{"compound": "tetragonal LaCo₂Ga₅", "space_group": "P4/mmm", "method": "ML-DFT-r2SCAN", "plasma frequency ωp [eV]": 3.4}
{"compound": "monoclinic HoMnFeCP", "space_group": "C2/m", "method": "ML-DFT-r2SCAN", "plasma frequency ωp [eV]": 1.8}
{"compound": "rhombohedral Sc₁₈Co₃Sn₄Ir₁₇", "space_group": "R3", "method": "ML-DFT-r2SCAN", "plasma frequency ωp [eV]": 1.9}
{"compound": "orthorhombic Ca₂CuIn", "space_group": "Cmcm", "method": "ML-DFT-r2SCAN", "plasma frequency ωp [eV]": 3.7}